Approximate values from a learned model:

Task: estimate the ML-r2SCAN with HSE06 band edges result for Zn on Mn's site in Zn2MnS3 (Imm2) (remark: further charges may be stable).
Answer: (0/-) defect level above the top of the valence band 3.31 eV

Task: estimate the ML-r2SCAN+rVV10 result for amorphous N62Ti20Si18 oxide (remark: a learned potential made the glass).
Answer: E 48.9 GPa

Task: estimate the ML-r2SCAN+rVV10 result for amorphous Nb85Zr15 oxide (remark: a learned potential made the glass).
Answer: energy of formation ΔE<sub>f</sub> -2.95 eV/atom

Task: estimate the ML-DFT (r2SCAN) result for SrNiSn (P4/nmm).
Answer: resistivity ρ at 300 K 43.8 uOhm cm

Q: What does ML-DFT (r2SCAN) give for monoclinic ScBiSb<sub>6</sub>O<sub>18</sub> (C2/m) (at 300 kelvin)?
A: The κ<sub>L</sub> (isotopically pure) is 7.6 W/m-K.

Q: What does ML-DFT (r2SCAN) give for InGaAs<sub>2</sub> (110) with a CaSi overlayer?
A: The interfacial energy is -0.54 J/m2.

Q: What does ML-r2SCAN+rVV10 give for the Na (110)/B<sub>2</sub>O<sub>3</sub> (01−11) interface (remark: this method failed a lab check)?
A: The interfacial cleavage energy is 0.27 J/m2.

Task: estimate the ML-DFT (r2SCAN) result for BaZr/amorphous HfSiO<sub>4</sub> (remark: a learned potential made the glass; this method failed a lab check).
Answer: effective work function 3.61 eV

Task: estimate the ML-DD-RSH-CAM result for an O vacancy defect in orthorhombic Cu<sub>2</sub>MoO<sub>4</sub> (Fddd) (remark: further charges may be stable).
Answer: (0/-) defect level above the top of the valence band 2.68 eV

Q: What does ML-DFT (r2SCAN) give for LaMn7Nb24 (I-43m)?
A: The resistivity ρ at 300 K is 154 uOhm cm.

Q: What does ML-r2SCAN+rVV10 give for the (110) surface of MgCdZnF6 (P42nm)?
A: The E<sub>surf</sub> is 0.74 J/m2.

Task: estimate the ML-r2SCAN+rVV10 result for In2PaU2Se6 (C2/m).
Answer: estimated band gap 0.00 eV

Task: estimate the ML-DFT (r2SCAN) result for trigonal KLiTiF<sub>6</sub> (P312).
Answer: estimated band gap 5.65 eV

Task: estimate the ML-r2SCAN+rVV10 result for the (10-1) face of monoclinic Lu<sub>6</sub>Ta<sub>2</sub>Ti<sub>3</sub>I<sub>6</sub>O<sub>17</sub> (C2/c).
Answer: E<sub>surf</sub> 0.51 J/m2

Task: estimate the ML-DFT (r2SCAN) result for ZnSnNP (I212121).
Answer: static dielectric constant 14.3

Q: What does ML-r2SCAN+rVV10 with HSE06 band edges give for the cubic Fe (110)/cubic C (100) interface (remark: this method failed a lab check)?
A: The electron injection barrier is 4.20 eV.

Task: estimate the ML model of a dielectric-dependent hybrid + spin-orbit coupling result for LaAl<sub>0.75</sub>Sc<sub>0.25</sub>O<sub>3</sub>/PbSn<sub>0.25</sub>Ti<sub>0.75</sub>O<sub>3</sub> on CaZr<sub>0.5</sub>Ge<sub>0.5</sub>O<sub>3</sub>(001) (remark: this method failed a lab check).
Answer: hole barrier from LaAl<sub>0.75</sub>Sc<sub>0.25</sub>O<sub>3</sub> into PbSn<sub>0.25</sub>Ti<sub>0.75</sub>O<sub>3</sub> -1.15 eV

Task: estimate the ML model of the study of adsorption in HSE06+D4 (starting from r2SCAN's structures) result for the (001) surface of Fe7Al12 (Imma).
Answer: E<sub>ads</sub>(H) from HSE06+D4 -0.49 eV

Task: estimate the ML-DFT (r2SCAN) result for tetragonal ThPtAl<sub>6</sub> (P4/mmm).
Answer: estimated band gap 0.00 eV

Q: What does ML-DFT (r2SCAN) give for monoclinic Ca<sub>3</sub>Zn<sub>6</sub>Si<sub>4</sub>TeO<sub>20</sub> (C2/m)?
A: The enthalpy of formation is -2.41 eV/atom.

Task: estimate the ML-HSE06 + spin-orbit coupling result for InAs/In<sub>0.3125</sub>Al<sub>0.6875</sub>As<sub>0.875</sub>Sb<sub>0.125</sub> on In<sub>0.5625</sub>Al<sub>0.4375</sub>P(110) (remark: this method failed a lab check).
Answer: hole barrier from InAs into In<sub>0.3125</sub>Al<sub>0.6875</sub>As<sub>0.875</sub>Sb<sub>0.125</sub> 0.36 eV

Q: What does ML-DFT (r2SCAN) give for the (012) face of orthorhombic LaPtIn<sub>4</sub> (Pmma)?
A: The work function Φ is 3.87 eV.

Q: What does ML-r2SCAN with hybrid band edges give for amorphous Al0.5Mg0.5O0.91N0.23 on InAs (remark: a learned potential made the glass; this method failed a lab check)?
A: The electron injection barrier is 2.85 eV.

Task: estimate the ML model of a dielectric-dependent hybrid + spin-orbit coupling result for β-Ga2O3/β-AlIn0.25Ga0.75O3 on β-AlIn0.5Ga0.5O3(−201) (remark: this method failed a lab check).
Answer: hole barrier from β-Ga<sub>2</sub>O<sub>3</sub> into β-AlIn<sub>0.25</sub>Ga<sub>0.75</sub>O<sub>3</sub> 0.09 eV

Task: estimate the ML-r2SCAN with HSE06 band edges result for Al on the Mg site in orthorhombic Mg<sub>2</sub>GaPN<sub>4</sub> (Pmn2<sub>1</sub>) (growth conditions most conducive to defect formation) (remark: further charges may be stable).
Answer: ΔH<sub>f</sub> (E<sub>F</sub> = E<sub>VBM</sub> + E<sub>g</sub>/2) 0.15 eV

Q: What does ML-r2SCAN+rVV10 give for orthorhombic BaLaAgSe<sub>3</sub> (Pnma)?
A: The enthalpy of formation is -1.87 eV/atom.

Q: What does ML-DFT (r2SCAN) give for rhombohedral BaCoF<sub>6</sub> (R-3)?
A: The enthalpy of formation is -2.86 eV/atom.

Q: What does ML-r2SCAN with HSE06's shift give for glassy La<sub>27.3</sub>Si<sub>8.6</sub>Ti<sub>3.1</sub>O<sub>54.3</sub>N<sub>6.7</sub> (remark: a learned potential made the glass; this method failed a lab check)?
A: The estimated optical band gap (Tauc) is 4.02 eV.

Task: estimate the ML-r2SCAN+rVV10 result for monoclinic Ba<sub>3</sub>Sm<sub>2</sub>UAs<sub>6</sub> (C2/m).
Answer: hole effective mass m<sub>p</sub>* 1.01 m0

Q: What does ML-hybrid DFT (HSE06) give for a Sb antisite on the N site in orthorhombic Sr<sub>2</sub>SbN<sub>3</sub> (Cmc2<sub>1</sub>) (remark: further charges may be stable)?
A: The (+/0) defect level above the top of the valence band is 0.95 eV.

Q: What does ML-r2SCAN+rVV10 with HSE06 band edges give for the D8m W<sub>5</sub>Si<sub>3</sub> (110)/tetragonal Cs<sub>2</sub>HgO<sub>2</sub> (110) interface (remark: this method failed a lab check)?
A: The electron injection barrier is 0.68 eV.

Task: estimate the ML-DFT (r2SCAN) result for the (331) face of fluorite-type AuGa<sub>2</sub>.
Answer: work function Φ 4.48 eV